| crystal | symmetry | case | functional | remark | result |
|---|---|---|---|---|---|
| CsIn2SbAs | Pmmn | - | ML-r2SCAN+rVV10 | - | intraband plasma frequency 2.94 eV |
| Si$_{31.8}$Ta$_{1.3}$O$_{66.9}$ glass | - | - | ML-r2SCAN meta-GGA | a learned potential made the glass | predicted electronic gap counting tail states 4.99 eV |
| zinc-blende BN | - | N vacancy (Va_N) diffusion, ion charge: -3, path: the easiest | ML-r2SCAN on a learned potential's paths | - | activation barrier for hopping 4.60 eV |
| triclinic C10H8AgCuN5O8 | P-1, #2 | neutral vacant O site, in the oxygen-rich limit | ML-r2SCAN meta-GGA | - | formation energy E_f 1.67 eV |
| Ge2(BF4)F3 | Pnma | - | ML-HSE06 hybrid DFT | - | predicted E_gap 6.31 eV |
| glassy La0.53Ta0.38Ga0.09O1.88 | - | - | ML-r2SCAN+rVV10 | a learned potential made the glass | mass density 6.97 g/cm^3 |
| NiSb(0001) contact on ilmenite-type CaSnO3(10-14) | - | - | ML-r2SCAN+rVV10 with HSE06 band edges | this method failed a lab check | n-type barrier height 0.94 eV |
| tetragonal Ni-Ir-Pt compound Ni12IrPt3 | P4/mmm, #123 | - | ML-r2SCAN meta-GGA | - | formation energy from the elements -0.04 eV/atom |
| Pd4Se(001) contact on cubic CdSe(100) | - | - | ML-r2SCAN+rVV10 with HSE06 band edges | this method failed a lab check | n-type barrier height 0.37 eV |
| glassy Ge16S43Sb7Se34 | - | - | ML-r2SCAN+D3 | a learned potential made the glass | predicted bandgap energy with band tails omitted 1.90 eV |
| RbGdF4 | Pmma | - | ML-r2SCAN meta-GGA | - | shear modulus 21.1 GPa |
| RbGa(NH2)4 | P4/n | - | ML-r2SCAN+rVV10 | - | conduction-band effective mass 0.42 m_0 |